Predictions of a model fitted to DFT for known or invented materials.

We ran ML-r2SCAN+rVV10 and r2SCAN on YCu$_{3}$Sc$_{2}$S$_{6}$ (P31m) and found that its band strength A of the most intense IR absorption is 1981 km/mol. When Y3NaO6 (Cmc21) is calculated with ML-r2SCAN and HSE06, the band strength A of the most intense IR absorption is 1096 km/mol. We ran ML-r2SCAN+rVV10 and r2SCAN on AgZn$_{2}$GaSe$_{2}$S$_{2}$ (Cm) and found that its band strength A of the most intense IR absorption is 359 km/mol. We ran ML-r2SCAN+rVV10 and r2SCAN on NaSi(HPO$_{4}$)F (Pnma) and found that its band strength A of the most intense IR absorption is 1422 km/mol. When Ba$_{3}$Mn$_{2}$HfO$_{9}$ (P6$_{3}$/mmc) is calculated with ML-r2SCAN+U and HSE06, the band strength A of the most intense IR absorption is 4373 km/mol. We ran ML-DFT-r2SCAN on K$_{3}$GaN$_{2}$ (Ibam) and found that its band strength A of the most intense IR absorption is 1160 km/mol. We ran ML-r2SCAN+rVV10 and r2SCAN on SrAu2Se2 (I41/amd) and found that its band strength A of the most intense IR absorption is 162 km/mol. When In$_{3}$Fe$_{5}$O$_{12}$ (Ia-3d) is calculated with ML-DFT-r2SCAN, the band strength A of the most intense IR absorption is 4270 km/mol. We ran ML-DFT-r2SCAN on Lu(SO$_{3}$)Cl (I-42d) and found that its band strength A of the most intense IR absorption is 1209 km/mol. We ran ML-r2SCAN+U and HSE06 on CoY$_{2}$SiO$_{4}$ (Cm) and found that its band strength A of the most intense IR absorption is 1215 km/mol. When AgGa$_{3}$P$_{2}$Se$_{2}$ (P-4m2) is calculated with ML-DFT-r2SCAN, the band strength A of the most intense IR absorption is 779 km/mol. We ran ML-DFT-r2SCAN on SrB2O4 (R3c) and found that its band strength A of the most intense IR absorption is 1591 km/mol. When NaHf(HPO$_{4}$)F (Pnma) is calculated with ML-r2SCAN+rVV10 and r2SCAN, the band strength A of the most intense IR absorption is 1295 km/mol. We ran ML-DFT-r2SCAN on Ca$_{3}$NbN$_{3}$ (Cmcm) and found that its band strength A of the most intense IR absorption is 1626 km/mol. When BaMgCoO$_{3}$ (C2/m) is calculated with ML-DFT-r2SCAN, the band strength A of the most intense IR absorption is 626 km/mol. We ran ML-r2SCAN+rVV10 and r2SCAN on SnPSe (Pnna) and found that its band strength A of the most intense IR absorption is 113 km/mol.